Surrogate-model predictions

According to estimated r2SCAN+rVV10, Pbam Y4C5(010) on P63/mmc Hf3Al3C5(0001) has a work of separation of 2.5 J/m². According to estimated r2SCAN+rVV10, the trigonal Sb2Te (0001)/cubic ScPt3 (111) interface has a work of separation of 1.8 J/m². According to estimated r2SCAN+rVV10, the cubic Ni3Si (100)/rhombohedral NaTlO2 (10-14) interface (remark: this method failed a lab check: work of separation) has a work of separation of 2.4 J/m². According to estimated r2SCAN+rVV10, the cubic Cr (110)/cubic CoSi2 (111) interface has a work of separation of 3.9 J/m². According to estimated r2SCAN+rVV10, Fm-3m Pd(111) on F-43m CdTe(111)B (remark: this method failed a lab check: work of separation) has a work of separation of 1.9 J/m². At the estimated r2SCAN+rVV10 level, LiGaO2 (100) with a Co (0001) overlayer (remark: this method failed a lab check: a work of adhesion's change between two substrates) shows a work of separation of 1.8 J/m². According to estimated r2SCAN+rVV10, the tetragonal In (110)/orthorhombic CsCuO (100) interface (remark: this method failed a lab check: work of separation) has a work of separation of 0.7 J/m². At the estimated r2SCAN+rVV10 level, P6/mmm ScB2(10-11) on F-43m AlP(110) (remark: this method failed a lab check: work of separation) shows a work of separation of 1.8 J/m². According to estimated r2SCAN+rVV10, the tetragonal Ta5Si3 (101)/cubic Th (110) interface has a work of separation of 3.4 J/m². According to estimated r2SCAN+rVV10, Ta2Si (101) with a Ni (001) overlayer (remark: this method has passed no lab check, and failed one on pairs that react) has a work of separation of 4.9 J/m². At the estimated r2SCAN+rVV10 level, P4/mmm CoPt(001) on P63/mmc Ru(0001) shows a work of separation of 4.9 J/m². At the estimated r2SCAN+rVV10 level, the tetragonal CuAlS2 (101)/monoclinic HfZrO4 (102) [ferroelectric hafnia (210)] interface shows a work of separation of 1.6 J/m². At the estimated r2SCAN+rVV10 level, Pm-3m HfRu(110) on P42/mmc PtS(101) (remark: this method failed a lab check: work of separation) shows a work of separation of 3.1 J/m². At the estimated r2SCAN+rVV10 level, the hexagonal Lu (0001)/cubic RuAl (111) interface shows a work of separation of 4.9 J/m². According to estimated r2SCAN+rVV10, the cubic AgCl (110)/cubic CaF2 (110) interface has a work of separation of 0.7 J/m². According to estimated r2SCAN+rVV10, Y2Si2O7 (111) with a Cu3Au (111) overlayer (remark: this method failed a lab check: a work of adhesion's change between two substrates) has a work of separation of 0.8 J/m². According to estimated r2SCAN+rVV10, TaSi2 (11−21) with a Nb (110) overlayer (remark: this method has passed no lab check, and failed one on pairs that react) has a work of separation of 4.2 J/m². According to estimated r2SCAN+rVV10, P-6m2 GaSe(0001) on Cmcm La3TaO7(110) has a work of separation of 0.3 J/m². At the estimated r2SCAN+rVV10 level, the cubic CoSi2 (110)/cubic ZrCoBi (110) interface (remark: this method failed a lab check: work of separation) shows a work of separation of 2.7 J/m². At the estimated r2SCAN+rVV10 level, Pnma Ru2Si(001) on Pmn21 Cu2HgSiSe4(010) (remark: this method failed a lab check: work of separation) shows a work of separation of 1.5 J/m². According to estimated r2SCAN+rVV10, the tetragonal NiSi3P4 (102)/trigonal GaAsO4 (01-12) interface has a work of separation of 1.3 J/m². According to estimated r2SCAN+rVV10, the hexagonal Cd (10-10)/hexagonal Re (10-10) interface has a work of separation of 2.8 J/m². According to estimated r2SCAN+rVV10, the hexagonal BaAg5 (0001)/cubic BaNbO3 (111) interface has a work of separation of 2 J/m². According to estimated r2SCAN+rVV10, the orthorhombic YGe3 (001)/hexagonal WC (10-11) interface has a work of separation of 3 J/m².